ML-r2SCAN predicts that triclinic Ag7Te6F31 [P1] has an electronic permittivity of 2.78. ML-r2SCAN predicts that a neutral Pr vacancy in Pr3SO6(BO3) [P63] (Pr-rich) has a formation energy of 14.35 eV. ML-HSE06 predicts that amorphous Si87La13 oxynitride with 29% N (remark: a learned potential made the glass) has a predicted gap with tail states of 4.54 eV. ML-r2SCAN predicts that rhombohedral La2Co4Ge9Mo3Ir4 [R-3m] has a plasma frequency of 2.06 eV.